Crystal	Space group	Method	Remark	Highest phonon wavenumber at q = 0 (without LO–TO splitting) [cm-1]
Y2GeO5	C2/c	ML-r²SCAN	without LO-TO splitting	831
BaAl$_2$Te$_2$S$_2$	Cccm, #66	ML-r²SCAN+rVV10	without LO-TO splitting	468
BaSiTe$_2$(GeN$_2$)	Cm, #8	ML-PBE0	without LO-TO splitting	1121
Na8SnAs4	Fd-3m	ML-r²SCAN	without LO-TO splitting	229
Ra$_2$PtH$_6$	P2$_1$, #4	ML-r²SCAN	without LO-TO splitting	1966
ScYAlTe$_2$S	Pm, #6	ML-r²SCAN+rVV10	without LO-TO splitting	393
CaY$_2$Se$_2$S$_2$	P2/m, #10	ML-r²SCAN+rVV10	without LO-TO splitting	293
C$_7$H$_9$NO	P2$_1$/c, #14	ML-r²SCANh	without LO-TO splitting	3227
Sr$_2$Sb$_2$O$_7$	P2$_1$, #4	ML-r²SCAN	without LO-TO splitting	792
ordered Ag$_2$Sn$_{0.5}$Ge$_{0.5}$CS$_4$	C2/c, #15	ML-r²SCAN	without LO-TO splitting	1082
Tl$_2$Al$_4$Te$_9$	P4/m, #83	ML-r²SCAN	without LO-TO splitting	365
ordered Ba$_{0.4}$Sr$_{0.6}$Mg$_2$Sb$_2$	Aem2, #39	ML-r²SCAN+rVV10	without LO-TO splitting	299